{"compound": "SrMg7Zn24O32", "space_group": "P1", "method": "ML-r²SCAN", "CBM effective mass [m₀]": 0.29}
{"compound": "CaCuF4", "space_group": "I41/a", "method": "ML-PBE0", "predicted band-gap energy [eV]": 6.16}
{"compound": "Li4GaRuO6", "space_group": "C2", "method": "ML-r²SCAN", "shear modulus μ [GPa]": 72}
{"compound": "HfSiO4(100)/rhombohedral GeTe(11-20) interface", "method": "ML-r2SCAN+rVV10 with HSE06 band edges", "valence-band offset (HfSiO4 minus GeTe) [eV]": -4.53}
{"compound": "SrMgSiS4", "space_group": "Pnma", "method": "ML-r2SCAN+rVV10", "predicted band-gap energy [eV]": 3.45}
{"compound": "Nd2(C2H10N2)(SO4)4", "space_group": "P-1", "method": "ML-r²SCAN", "effective mass of holes [m₀]": 16.7}
{"compound": "CaSc3InIrO", "space_group": "P63mc", "method": "ML-r²SCAN", "bulk elastic modulus [GPa]": 88}
{"compound": "Rh3IrB", "space_group": "P4/mbm", "method": "ML-r2SCAN, quasi-harmonic to first order", "direction-averaged linear expansion coefficient αL(300 K) computed with the r2SCAN functional [ppm/°C]": 8.2}
{"compound": "interface of Si0.1875Ge0.6875Sn0.125 with SiSn (Sn fraction 0.0625), (001) orientation, at the in-plane lattice constant of Si0.5Ge0.5", "method": "ML-HSE06 with spin–orbit coupling", "remark": "this method failed a lab check", "valence-band offset (Si0.1875Ge0.6875Sn0.125 minus Si0.9375Sn0.0625) [eV]": 0.79}
{"compound": "KV2Te4(110) surface", "space_group": "C2/m", "method": "ML-r²SCAN", "workfunction [eV]": 4.42}
{"compound": "C10H6N2O4S", "space_group": "P-1", "method": "ML-r2SCAN+rVV10", "effective mass of holes [m₀]": 6.2}
{"compound": "La3Zr4C2S6O", "space_group": "Cmmm", "method": "ML-r2SCAN+rVV10", "predicted band-gap energy [eV]": 0.00}
{"compound": "PtSn2 contact to Si(100), with interfacial Zn", "method": "ML-r²SCAN", "specific interfacial energy [J/m2]": 0.65}
{"compound": "Sr2Y2S5", "space_group": "Pbam", "method": "ML-DD-RSH-CAM with spin-orbit coupling", "predicted band-gap energy [eV]": 3.33}
{"compound": "LaZr–a-Al2O3 interface", "method": "ML-r²SCAN", "remark": "a learned potential made the glass; this method failed a lab check", "gate electrode EWF [eV]": 3.43}
{"compound": "amorphous Si96La2Ta2 oxynitride with 38% N", "method": "ML-HSE", "remark": "a learned potential made the glass", "predicted band gap Eg including band-tail states [eV]": 4.05}
{"compound": "melt-quenched amorphous Co80B13Ta7", "method": "ML-r²SCAN", "remark": "a learned potential made the glass", "formation energy [eV atom⁻¹]": 0.05}
{"compound": "interface of AlAsP (P fraction 0.1875) with In0.25Ga0.75As0.9375P0.0625, (110) orientation, at the in-plane lattice constant of In0.25Al0.75P", "method": "ML-HSE06 with spin–orbit coupling", "remark": "this method failed a lab check", "valence-band offset (AlAs0.8125P0.1875 minus In0.25Ga0.75As0.9375P0.0625) [eV]": -0.81}
{"compound": "Ag8Hg4TcSi3Te8Se8", "space_group": "C2", "method": "ML-HSE", "predicted band-gap energy [eV]": 0.75}
{"compound": "Nb", "space_group": "I4/mmm", "system": "dilute Rh solute", "method": "ML-r²SCAN", "solution energy referenced to the solute's elemental chemical potential [eV]": -1.29}
{"compound": "Fe3InO6", "space_group": "R-3", "method": "ML-r²SCAN", "r2SCAN-BTE orientationally averaged lattice thermal conductivity at 300 K in the isotopically pure limit [W/mK]": 7.9}
{"compound": "interface of In0.375Al0.1875Ga0.4375As with ZnCdS (Zn fraction 0.1875), (110) orientation, at the in-plane lattice constant of Ge", "method": "ML-HSE06 with spin–orbit coupling", "remark": "this method failed a lab check", "valence-band offset (In0.375Al0.1875Ga0.4375As minus Zn0.1875Cd0.8125S) [eV]": 1.48}
{"compound": "BaSrPdAu", "space_group": "Amm2", "method": "ML-r²SCAN", "E_form [eV atom⁻¹]": -0.71}
{"compound": "Mg4Sb2O9", "space_group": "P-3c1", "method": "ML-DD-RSH-CAM with spin-orbit coupling", "predicted band-gap energy [eV]": 6.62}
{"compound": "SrNb2O6 (strontium metaniobate)", "space_group": "C2221", "method": "ML-HSE", "predicted band-gap energy [eV]": 4.47}
{"compound": "CrSi2O6", "space_group": "Imma", "method": "ML-r2SCAN+U, with HSE06's ε∞", "low-frequency dielectric constant": 7.9}
{"compound": "glassy 72.6SiO2–27.4Al2O3 (mol%)", "method": "ML-r²SCAN", "remark": "a learned potential made the glass", "predicted band gap Eg including band-tail states [eV]": 4.64}
{"compound": "H in Cu at 750 K", "method": "ML-r²SCAN", "Gibbs free energy of grain boundary segregation [eV]": -0.20}
{"compound": "KBa3As5(0001) surface", "space_group": "P6/mmm", "method": "ML-r2SCAN+rVV10", "workfunction [eV]": 1.90}
{"compound": "Ta5Ga5Fe14Ir", "space_group": "Cmmm", "method": "ML-r²SCAN", "plasma energy [eV]": 2.10}
{"compound": "TbNiN3", "space_group": "C2/m", "method": "ML-r²SCAN", "CBM effective mass [m₀]": 1.56}
{"compound": "Sc3Ti4Mn4ZnO20", "space_group": "P-1", "method": "ML-r2SCAN+U", "shear modulus μ [GPa]": 74}